# Learned estimates of DFT results for real and hypothetical materials (not calculations)

| Compound | Symmetry | System | Theory | Remark | Result |
|---|---|---|---|---|---|
| NpOBr4 | I4/m | - | ML-r2SCAN+rVV10 | - | conduction-band effective mass 5.8 m_e |
| AgLaTiO4 | P4/nmm | - | ML-r2SCAN | - | formation energy -2.79 eV atom⁻¹ |
| Rb9V3S8O4 | P1 | - | ML-r2SCAN+rVV10 | - | shear modulus 8.6 GPa |
| Gd2O2(SO4) | C2/c | at T = 300 K | ML-r2SCAN | - | lattice thermal conductivity κ_pure of isotopically pure material 3.4 W/m-K |
| ErAu2 contact on InAs(100) | - | - | ML-r2SCAN with HSE06 band edges | this method failed a lab check; 4f levels left out | electron injection barrier -0.64 eV |
| Ba7CdTi8O24 | I4mm | Vac_Ba migration, ion charge: 2, path: the easiest | ML-HSE06 on a learned potential's paths | - | activation barrier for hopping 4.31 eV |
| CsNpO2(PO3)3 | P4_32_12 | - | ML-r2SCAN and HSE06 | - | electronic part of the relative permittivity (ε_el) 2.59 |
| As in Cu at 700 K | - | - | ML-r2SCAN | - | segregation free energy at grain boundaries (ΔF_seg) -0.59 eV |
| a-SiO2/a-HfO2 interface with V–In oxide interlayer (cation ratio 75:25) | - | - | ML-r2SCAN | a learned potential made the glass; this method failed a lab check; the HfO2 is largely crystalline | V_t shift -0.179 V |
| W5Re2O22 | P-1 | - | ML-r2SCAN+U+rVV10 | - | formation energy -1.96 eV atom⁻¹ |
| Ag3Bi3GeS8 | P4/nmm | - | ML-DD-RSH-CAM with spin-orbit coupling | - | predicted band gap 0.73 eV |
| (102)-oriented AgBS2 surface | I-42d | from the bulk band edges | ML-HSE06 | - | ionization energy 6.24 eV |
| In4Ti3O12 | P1 | - | ML-r2SCAN | - | hole effective mass 6.5 m_e |
| KNaUBr6 | P-31c | - | ML-r2SCAN+U | - | hole effective mass 22.2 m_e |
| monolayer BiOI contacted by NiTe2 | - | - | ML-r2SCAN+rVV10 with HSE06 band edges | this method failed a lab check | electron injection barrier -0.15 eV |
| Ag2HgSiS4 | I-42m | - | ML-r2SCAN | - | shear modulus 15.9 GPa |
| Rb2SrSc7Tl6Se16 | C2/m | - | ML-r2SCAN | - | predicted band gap 0.00 eV |
| MgCd2Te3 | Imm2 | Nb on Te's site, in the growth that favours it most | ML-r2SCAN with HSE06 band edges | further charges may be stable | midgap formation energy 3.54 eV |
| LiRuF6 | R-3 | - | ML-HSE06 | - | electronic part of the relative permittivity (ε_el) 2.52 |
| NbPtB | Cmcm | neutral Vac_Pt, under platinum-rich conditions | ML-r2SCAN | - | energy of formation 2.05 eV |
| (001)-oriented Sr2MnWO6 surface | P2_1/c | from the bulk band edges | ML-r2SCAN+U | - | ionization energy 3.26 eV |
| (001)-oriented AuRuBe surface | P4/nmm | - | ML-r2SCAN | - | *H2O adsorption energy ΔE from r2SCAN -0.19 eV |
| Ba2NbO3N | Pnma | - | ML-r2SCAN | - | electronic part of the relative permittivity (ε_el) 4.29 |
| β-Al0.25In0.25Ga1.5O3/β-AlGaO3 heterojunction (substrate: β-Al0.5Ga1.5O3(010)) | - | - | an ML model of a dielectric-dependent hybrid+SOC | this method failed a lab check | conduction band offset of β-AlGaO3 with respect to β-Al0.25In0.25Ga1.5O3 1.16 eV |